Machine-learning estimates, not calculations

monoclinic HfO2, substitutional Zr on the Hf site directly beside the B-on-Hf substitution | surrogate HSE06 (remark: shallow levels aren't counted) | energy of the +1/0 transition above the valence band top: 0.64 eV